Surrogate-model predictions for known or invented materials (not calculations):

Crystal & Space group & System & Theory & Remark & Result \\
\hline
Cd0.4375Mg0.5625Se0.625Te0.375/Hg0.0625Zn0.9375Se0.125Te0.875 on GaSb(001) & - & - & ML-HSE06 + spin-orbit coupling & this method failed a lab check & valence-band offset (Cd$_{0.4375}$Mg$_{0.5625}$Se$_{0.625}$Te$_{0.375}$ minus Hg$_{0.0625}$Zn$_{0.9375}$Se$_{0.125}$Te$_{0.875}$) -0.69 eV \\
tetragonal PbTiO$_3$(100)/ScAlN$_2$(010) [wurtzite (10-10)] heterointerface, coincidence cell 3 & - & - & ML-r2SCAN+rVV10 with HSE06 band edges & - & valence-band offset (PbTiO$_3$ minus ScAlN$_2$) -0.58 eV \\
MnPdO$_4$ & P2$_1$2$_1$2 & - & ML-r2SCAN+U and HSE06 & - & low-frequency dielectric constant 19.6 \\
CsBaAs & F-43m & at 300 K & ML-DFT (r2SCAN) & - & κ$_L$ (isotopically pure) 1.32 W/mK \\
Y$_2$Ni$_2$Sn & Immm & - & ML-DFT (r2SCAN) & - & shear modulus 34.6 GPa \\
rhombohedral Al$_2$O$_3$(01$\bar{1}$2) on Mo$_2$C(010) & - & - & ML-r2SCAN+rVV10 & this method failed a lab check & work of separation W$_{sep}$ 2.80 J/m2 \\
Cmcm ZrTe5(010) on Fd-3m Si(110) & - & - & ML-r2SCAN+rVV10 & this method failed a lab check & work of separation W$_{sep}$ 0.77 J/m2 \\
MgSbS$_2$Cl & P2$_1$/m & - & ML-HSE06+D3 & - & low-frequency dielectric constant 16.8 \\